Predictions of a model fitted to DFT for materials that may not exist:

ML-HSE06 + SOC predicts that Ga0.75In0.25As/Cd0.25Zn0.75Se on GaAs(001) (remark: this method failed a lab check) has an Ec(Zn0.75Cd0.25Se) - Ec(In0.25Ga0.75As) of 0.13 eV.
ML-DFT (r2SCAN) predicts that the (001) surface of SrPdAl4Si2 in P4/mmm has a specific surface energy of 0.90 J/m2.
ML-r²SCAN+rVV10 gives the (1-10) facet of C6H3B3F9Rb3 in P-1 (from the bulk band edges) an E_vac − E_VBM of 6.46 eV.
ML-DFT (r2SCAN) gives the (110) facet of Y3Au2Ga3 in Cmcm a work function φ of 3.29 eV.